Calculated results with some random noise added

* 4H-SiC, $\mathrm{S_{C}}$-$\mathrm{C_{Si}}$: approximate hybrid DFT (HSE06) (remark: C_Si–S_C can rearrange into a lower defect) (0/+1) CTL above the VBM 2.08 eV
* monoclinic HfO$_{2}$ (space group P2$_{1}$/c), $\mathrm{La_{Hf}}$ defect: approximate hybrid DFT (HSE06) (−1/0) CTL above the VBM 0.46 eV